{"compound": "InO_x-inserted amorphous SiO₂/HfO₂", "method": "ML-DFT (r2SCAN)", "remark": "a learned potential made the glass; this method failed a lab check; the HfO2 is largely crystalline", "Vt shift [V]": -0.17}
{"compound": "amorphous Al₂O₃/crystalline Ir₃Cu interface", "method": "ML-DFT (r2SCAN)", "remark": "a learned potential made the glass; this method failed a lab check", "effective work function (EWF) [eV]": 5.2}
{"compound": "Mg₄RhPtGe₂", "space_group": "P6̄m2", "method": "ML-DFT (r2SCAN)", "predicted bandgap energy [eV]": 0.0}
{"compound": "BaLaInO4", "space_group": "P21/c", "method": "ML-DFT (r2SCAN)", "high-frequency relative permittivity": 4.2}
{"compound": "ScGa3 on InAlP2(001)", "method": "ML-DFT (r2SCAN)", "interface energy per unit area [J/m2]": 0.0}
{"compound": "ScNiGa2 on Ge(110)", "method": "ML-DFT (r2SCAN)", "interface energy per unit area [J/m2]": 0.6}
{"compound": "Mn2Co3Ga", "space_group": "Cmmm", "method": "ML-DFT (r2SCAN)", "plasma frequency [eV]": 3.2}
{"compound": "glassy Zr₁₄.₇Hf₈.₂Ti₅.₉P₃.₉O₆₇.₃", "method": "ML-r2SCAN+rVV10", "remark": "a learned potential made the glass", "formation energy per atom (E_form) [eV atom⁻¹]": -3.5}
{"compound": "Sb(0001) on AlF3(10−10) (rhombohedral trifluoride structure)", "method": "ML-r2SCAN+rVV10 with HSE06 band edges", "electron Schottky barrier [eV]": 2.2}
{"compound": "CuBS2", "space_group": "I-42d", "system": "at 300 K", "method": "ML-DFT (r2SCAN)", "isotopically pure lattice thermal conductivity [W/(m·K)]": 12}
{"compound": "Ag₂CdSiTe₄", "space_group": "I4̄2m", "system": "As(Si) defect", "method": "ML-hybrid DFT (HSE06)", "remark": "further charges may be stable", "(+/0) charge transition level above the VBM [eV]": 0.5}
{"compound": "MnNbO₄", "space_group": "Pm", "system": "(011) face", "method": "ML-r2SCAN+U+rVV10", "γ_surf [J/m2]": 1.0}
{"compound": "YCuSnTe₃", "space_group": "C2/m", "method": "ML-r2SCAN+rVV10", "electron effective mass m* [m₀]": 0.4}
{"compound": "amorphous SiO₂/HfO₂ with a mixed-oxide dipole layer (75% V, 25% Ti)", "method": "ML-DFT (r2SCAN)", "remark": "a learned potential made the glass; this method failed a lab check; the HfO2 is largely crystalline", "Vt shift [V]": -0.22}
{"compound": "Ti₈MnAl₂", "space_group": "Immm", "system": "neutral v(Ti) defect, Ti-rich", "method": "ML-DFT (r2SCAN)", "defect formation energy [eV]": 1.7}
{"compound": "Ca₉BeZn₄Te₂O₂₀", "space_group": "P1̄", "system": "(023̄) face", "method": "ML-DFT (r2SCAN)", "E_vac − E_VBM [eV]": 5.0}